TcGa2Sn (space group Cmce, No. 64), (010) facet / ML-r²SCAN+rVV10 / work function φ 4.49 eV
TaZn3Ga3 (space group R-3m, No. 166), (10-14) facet / ML-r2SCAN / adsorption energy E_ads of S at the r2SCAN level -2.09 eV
C18H34Br4O6 (space group P-1, No. 2) / ML-r²SCAN+rVV10 / conduction-band effective mass 6.4 m₀
Al7Sb24BO72 (space group P-1, No. 2) / ML-r2SCAN / formation energy from the elements -1.81 eV atom⁻¹
BaMo4O8(PO4)2 (space group I-42m, No. 121), lanthanum atom occupying a barium lattice site / ML-HSE06 (remark: further charges may be stable) / trap level E_t − E_v (0/+) 2.00 eV
BaNiCuZn (space group R3m), (31-42) surface / ML-RPBE / E_ad of N using RPBE -0.19 eV
InSi2Sb (space group Pc, No. 7), (010) facet / ML-r²SCAN+rVV10 / ionisation energy 4.73 eV
amorphous 67.3La2O3–19.6Ta2O5–13.1TiO2 (mol%) / ML-r²SCAN+rVV10 (remark: a learned potential made the glass) / tensile modulus 85 GPa
Sc4RhZn3 (space group P-3m1) / ML-r2SCAN / formation energy from the elements -0.54 eV atom⁻¹
manganese disilicide (space group I4/mcm, No. 140), manganese diffusion via vacancies, path: the easiest / ML-r²SCAN on a learned potential's paths / migration energy 2.21 eV
Pnma PtSi(011) on I-43m Ca4Al6O13(100) / ML-r²SCAN+rVV10 (remark: this method failed a lab check) / separation work 1.24 J/m^2
Na2USiO6 (space group P-1, No. 2) / ML-r2SCAN / conduction-band effective mass 34 m₀